All results below come from a machine-learned surrogate that estimates what the named method would give; none is a calculation or measurement. Some random noise has been added.

When the first-neighbour pair formed by an interstitial S atom and an extra Cl atom between lattice sites in wurtzite BeO is treated with surrogate HSE06, the pair dissociation energy (energy needed to split the neutral pair into isolated neutral defects) is 1.61 eV.
The neutral binding energy (referenced to the two isolated neutral defects, positive if pairing is favoured) obtained with surrogate HSE06 for a defect pair in silicon with Sc occupying one Si site next to the Li-on-Si substitution is 3.5 eV.
Within the surrogate HSE06 approximation, the pairwise binding energy for substitutional P on the O site with an interstitial C atom as its nearest neighbour in rock-salt MgO (remark: all defects neutral) takes the value 2.26 eV.
Surrogate r2SCAN puts the segregation energy for Al at a site normally held by Si where amorphous Sc0.9Hf0.1O1.55 meets Si(001) (remark: an idealized interface; a learned potential made the glass) at -1.52 eV.
Surrogate r2SCAN | Co at an interstitial site at the interface of Si(110) with an overlayer of PtTe2 (remark: an idealized interface) | dopant segregation energy (best interface site relative to the semiconductor interior, negative if the interface is preferred) | -1.8 eV
Note that the surrogate HSE06 neutral-pair binding energy (positive when the pair is more stable than its separate neutral parts) for the nearest-neighbour pair of La on the Ge sublattice and the In-on-Ge substitution in germanium is 0.58 eV.
With the surrogate r2SCAN functional, the interface segregation energy (lowest-energy interface site minus semiconductor bulk site) for the Y5Si3/Ge(001) heterointerface hosting Sb at a site normally held by Ge (remark: an idealized interface) works out to about -1.3 eV.
Property: work of separation; system: the interface between Ba(110) and tungsten carbide-type MoC(10-10) containing a sheet density of 1.0e15 S atoms per cm² (remark: this method has passed no lab check, and failed one on pairs that react); surrogate r2SCAN+rVV10 value: 0.3 J/m2.
Within surrogate HSE06, the cluster binding energy (isolated neutral vacancy and dopants minus the neutral cluster) for the P3GaV cluster in Si (Fd-3m) comes to 6.57 eV.
Going by surrogate r2SCAN+rVV10, the relaxed interfacial work of separation for the interface between Bi(0001) and Mo-ended SrMoO3(001) (cubic perovskite structure) containing 8.2 atoms/nm² of C (remark: this method has passed no lab check, and failed one on pairs that react) should be about 0.74 J/m2.
Surrogate r2SCAN | an interstitial Cl atom at an interface site in the BaSi/Ge(111) stack (remark: an idealized interface) | segregation energy per dopant atom | -5.0 eV
With exchange and correlation described by surrogate r2SCAN+rVV10, the separation energy per unit area (after relaxation, impurity kept on the side that minimizes the energy) for the Al(111)/C40-type TaSi2(11-21) stack with C at 1/3 monolayer coverage between the layers (remark: this method has passed no lab check, and failed one on pairs that react) is 2.2 J/m2.
For reference, the surrogate r2SCAN segregation energy (energy change on moving the dopant from inside the semiconductor to its most stable interface site) for the Cl interstitial sitting between the Rh2Ge (Co2Si type) film and the SiGe(001) surface (remark: an idealized interface) is -1.7 eV.
The value we adopt for the surrogate HSE06 pairwise binding energy of the 1NN complex of vanadium substituting for Si with the Y_Ge substitutional defect in SiGe (remark: all defects neutral) is 3.0 eV.
